Machine-learning estimates, not calculations

crystal  symmetry  case  functional  remark  result
ZrO2  P42/nmc  Sn migration by the interstitial mechanism, tetragonal, charge +4  ML-HSE06  -  kinetic barrier to long-range diffusion 2.64 eV
cubic GaP  -  Cd on the Ga sublattice immediately neighbouring substitutional Mn on the Ga site  estimated HSE06  shallow levels aren't counted  transition level above valence band (-1/-2) 1.04 eV
antiferrodistortive SrTiO3  -  Sb on Sr's site next to Ta on Ti's site  ML-estimated HSE06  -  binding energy with the Fermi level at the host's own trapped hole's level -0.03 eV
Hf0.5Zr0.5O2 in hafnia's polar orthorhombic form, with Hf and Zr in alternate (001) planes  -  nearest-neighbor pair of a chromium atom at an interstitial site and a Mg_Zr substitution  surrogate HSE06  -  binding energy (positive if they attract) (Mg_Zr(0) + Cr_i(+4) → Mg_Zr–Cr_i(+4)) 2.28 eV
zinc-blende CdTe  -  Zr(Cd) diffusing via V(Cd) with charge 0  ML-predicted r2SCAN  -  migration enthalpy 1.26 eV
rutile SnO2  -  Br in interstitial configuration in the +1 charge state  ML-estimated r2SCAN  -  hopping barrier for long-range diffusion 0.49 eV
4H-SiC  P63mc  complex of a Te_C substitution and Ti on the Si site  surrogate HSE06  -  binding energy evaluated at the valence band's top 0.79 eV
β-Ga2O3  C2/m  Mo substituting for Ga next to S in place of one O atom  ML-predicted HSE06  -  binding energy (positive if they attract) (Mo_Ga(+2) + S_O(+4) → Mo_Ga–S_O(+6)) -1.97 eV
m-HfO2  -  Mo on Hf's site next to P on Hf's site  ML-HSE06  -  pair binding energy (Mo_Hf(0) + P_Hf(+1) → Mo_Hf–P_Hf(+1)) 0.2 eV
zinc-blende InP  -  Ga on P's site next to O on P's site  surrogate HSE06  -  binding energy (attraction positive) for Ga_P(+1) + O_P(+1) → Ga_P–O_P(+2) 0.19 eV
bixbyite Y2O3  -  Cu_Y-F_O complex  surrogate HSE06  shallow levels aren't counted  location of ε(0/-1) above the valence band edge 2.26 eV
litharge-type SnO  -  single Sr atom replacing Sn directly beside Ga occupying one Sn site  estimated HSE06  shallow levels aren't counted  +1/0 ionization level above the VBM 0.19 eV
bixbyite In2O3  Ia-3  Ca on In's site next to Ca on In's site  surrogate HSE06  shallow levels aren't counted  +1/0 charge-state transition energy above the VBM 0.64 eV
diamond (C)  -  extra K atom between lattice sites in the first coordination shell of Pd at a site normally held by C  estimated HSE06  -  stabilization energy of the pair in Pd_C(-1) + K_i(+1) → Pd_C–K_i(0) 2.13 eV
theta-Al2O3  C2/m  Mo at a site normally held by Al as a nearest neighbour of Si at a site normally held by Al  surrogate HSE06  shallow levels aren't counted  position of the +2/+1 level above the VBM 3.24 eV
ZnTe  -  0 state of the B interstitial, zinc-blende  ML-HSE06  -  migration barrier 0.88 eV
silicon  -  Pd_Si-C_i complex  ML-HSE06  -  complex binding energy, Pd_Si(+1) + C_i(0) → Pd_Si–C_i(+1) 1.42 eV
orthorhombic Si2N2O  -  B_Si-Ti_Si pair  estimated HSE06  -  association energy for B_Si(+1) + Ti_Si(0) → B_Si–Ti_Si(+1) 0.43 eV
beta-Si3N4  -  substitutional zinc on the silicon sublattice paired with the silicon vacancy  ML-predicted HSE06  shallow levels aren't counted  transition level above valence band (+1/0) 0.22 eV
h-BN  P63/mmc  Ge_B-Hf_B complex  ML-HSE06  -  binding energy for all-neutral constituents 2.25 eV
zinc-blende SiGe  F-43m  nearest-neighbor pair of a vacant germanium site and an O_Ge substitution, an ordered alloy  ML-estimated HSE06  shallow levels aren't counted  transition level above valence band (0/-1) 0.62 eV
InGaZnO4  P2/m  K_In substitution next to a La atom occupying a Ga site, an ordered alloy  ML-estimated HSE06  -  binding energy (attraction positive) for K_In(+1) + La_Ga(+1) → K_In–La_Ga(+2) 0.31 eV
fluorite CaF2  -  Ag on Ca's site next to Be on Ca's site  ML-predicted HSE06  -  pair binding energy at total charge -1 0.37 eV
wurtzite GaN  P63mc  single Ga vacancy adjacent to interstitial Na  surrogate HSE06  -  neutral complex dissociation energy 3.5 eV